Surrogate-model predictions

* alpha-quartz germanium dioxide, Ti replacing Ge complexed with a Cr interstitial (Ti_Ge–Cr_i): ML-HSE06 (remark: shallow levels aren't counted) (+1/0) defect level below the bottom of the conduction band 1.42 eV
* m-zirconia, Al replacing Zr complexed with Te replacing O (Al_Zr–Te_O): ML-predicted HSE06 (remark: shallow levels aren't counted) (+5/+3) defect level below the bottom of the conduction band 4.14 eV
* diamond-cubic germanium, vacancy complexed with a Fe interstitial (V_Ge–Fe_i): surrogate HSE06 (remark: shallow levels aren't counted) (−1/−2) defect level below the bottom of the conduction band 0.24 eV
* rhombohedral LaAlO3 (space group R-3c), As on Al's site next to interstitial Co: ML-HSE06 (remark: shallow levels aren't counted) (+1/0) defect level below the bottom of the conduction band 1.06 eV
* β-silicon nitride, Li replacing Si complexed with Mn replacing Si (Li_Si–Mn_Si): ML-HSE06 (remark: shallow levels aren't counted) (−1/−2) defect level below the bottom of the conduction band 3.84 eV
* Si2N2O (disilicon dinitride oxide) (space group Cmc21), Sb replacing Si complexed with a H interstitial (Sb_Si–H_i): ML-predicted HSE06 (remark: shallow levels aren't counted) (+2/0) defect level below the bottom of the conduction band 4.4 eV
* diamond cubic silicon (space group Fd-3m), substitutional Au dopant complexed with a substitutional Na dopant (Au_Si–Na_Si): ML-predicted HSE06 (remark: shallow levels aren't counted) (0/−1) defect level below the bottom of the conduction band 0.42 eV
* baddeleyite-type hafnium oxide, Cu interstitial complexed with a Na interstitial (Cu_i–Na_i): ML-HSE06 (remark: shallow levels aren't counted) (0/−1) defect level below the bottom of the conduction band 0.03 eV